Estimates, from a fitted model

For each compound: ML-estimated bulk modulus [GPa]; ML-estimated coefficient of thermal conductivity [W m⁻¹ K⁻¹]; ML-estimated formation enthalpy [eV/atom]; ML-estimated Debye temperature [K]; ML-estimated highest Raman-active frequency [cm⁻¹]
Ti3GaCN = 200 18.7 -1.19 655 667
gold platinum telluride (Au0.6Pt0.4Te2) = 51 1.39 -0.15 185 169
cubic intermetallic Ga2CoFe (Pm-3m) = 160 25.8 -0.23 436 278
potassium calcium tungsten oxide (K4CaW3O12) = 42 1.42 -2.47 284 977
calcium tungsten oxide (Ca3W2O9) = 100 2.33 -2.88 412 930
intermetallic LaGd2Dy4Zn2 = 44 7.9 -0.22 176 137
Mg4Pb2NF13 = 59 1.20 -2.97 333 778
TiGeO4 = 220 4.97 -2.60 675 859
V0.8As3.2H4 = 20 3.88 -0.01 231 1791
LiTbP2H2CO7 = 58 1.68 -2.31 416 2212
ordered Al1.5In1.5Sb3.5As0.5 = 50 2.34 -0.19 231 326
Li(FeAs3)4 = 120 3.32 -0.26 412 362
Sn2N2O7 = 32 2.89 -0.77 263 1309
erbium chromium antimonide (ErCrSb3) = 79 8.4 -0.52 221 227
KSi3B5Se14 = 23 1.84 -0.49 204 795
intermetallic Sr0.1Au0.9 = 120 60 -0.23 159 154
intermetallic CdCu = 100 167 -0.04 231 163
intermetallic CaHg3 = 44 32.2 -0.43 151 152
CuDyZn = 76 19.8 -0.35 247 194
Fe1.05Se0.06Te0.94 = 35 2.47 -0.15 196 249
tantalum tungsten boride (Ta0.04W0.96B) = 370 41.0 -0.39 549 666
Ga3As4Co = 78 6.9 -0.34 321 293
Hf0.85Ti0.15Pd2Al = 160 9.2 -0.83 197 266
intermetallic Tm4HoCo0.2Fe0.8 = 56 0.94 -0.13 189 179